Estimates from a network trained on simulations for materials that may not exist (not simulated directly)

We ran ML-r2SCAN on Dy4Se7 (space group Pc) and found that its shear modulus G is 40 GPa.
We ran ML-r2SCAN on Ca₂Cu₄ZnSi₃ (space group P4̄m2, no. 115) and found that its shear modulus G is 46 GPa.